crystal  theory  remark  result
Fe₀.₅₇B₀.₁₉Zr₀.₁₆Al₀.₀₈ amorphous alloy  ML-r2SCAN  a learned potential made the glass  formation energy -0.07 eV atom⁻¹
a-S₀.₆₂As₀.₃Sb₀.₀₈  ML-r2SCAN+rVV10  a learned potential made the glass  modulus of elasticity in tension 15.1 GPa